CuNi$_5$ (Cmmm) was studied in ML-DFT (r2SCAN), where its electronic DOS at the Fermi energy equals 1.00 per eV per atom.
Al$_2$Ga$_4$Au$_3$ (Immm) was studied in ML-DFT (r2SCAN), where its electronic DOS at the Fermi energy equals 0.292 per eV per atom.
BaAg7F12 (Immm) was studied in ML-DFT (r2SCAN), where its electronic DOS at the Fermi energy equals 0.259 per eV per atom.
InTa$_3$ (P2$_1$/m) was studied in ML-DFT (r2SCAN), where its electronic DOS at the Fermi energy equals 0.661 per eV per atom.
Within ML-DFT (r2SCAN), Ru$_5$FeSc$_2$B$_2$ (P4/mbm) is found to have an electronic DOS at the Fermi energy of 0.681 per eV per atom.
Sn$_4$Ti$_{11}$Se$_2$S (I4/mcm) was studied in ML-DFT (r2SCAN), where its electronic DOS at the Fermi energy equals 0.686 per eV per atom.
Within ML-DFT (r2SCAN), PmYZn3Ni8Br3 (Pmma) is found to have an electronic DOS at the Fermi energy of 0.448 per eV per atom.
PtNiTa$_4$ (P4/mcc) was studied in ML-DFT (r2SCAN), where its electronic DOS at the Fermi energy equals 0.80 per eV per atom.
Au$_{12}$Sn$_3$In$_2$Nb$_3$Mn$_3$Hf$_5$ (P$\bar{4}$m2) was studied in ML-DFT (r2SCAN), where its electronic DOS at the Fermi energy equals 0.407 per eV per atom.
Ga$_2$PtNiTi$_2$ (Pmc2$_1$) was studied in ML-DFT (r2SCAN), where its electronic DOS at the Fermi energy equals 0.454 per eV per atom.
CuPd$_2$Co (P4/mmm) was studied in ML-DFT (r2SCAN), where its electronic DOS at the Fermi energy equals 0.654 per eV per atom.
ZnLaCr2O8 (C2) was studied in ML-r²SCAN+U, where its electronic DOS at the Fermi energy equals 0.287 per eV per atom.
Within ML-DFT (r2SCAN), Pt$_2$RuAs$_2$ (R$\bar{3}$m) is found to have an electronic DOS at the Fermi energy of 0.276 per eV per atom.
Cu$_3$Ga (Pmmn) was studied in ML-DFT (r2SCAN), where its electronic DOS at the Fermi energy equals 0.279 per eV per atom.
Rh$_5$Si$_2$Se (Pbam) was studied in ML-DFT (r2SCAN), where its electronic DOS at the Fermi energy equals 0.539 per eV per atom.
LaHoBa (I4mm) was studied in ML-DFT (r2SCAN), where its electronic DOS at the Fermi energy equals 1.09 per eV per atom.